Estimated by a model fitted to DFT

{"formula": "ZnSe", "case": "diffusing Zr interstitials, q = +4, zinc-blende", "xc": "ML-r2SCAN", "migration enthalpy [eV]": 1.72}
{"formula": "wurtzite BeO", "case": "0 state of vacancy-mediated Ge_Be (V_Be partner)", "xc": "surrogate r2SCAN", "activation energy for migration [eV]": 2.32}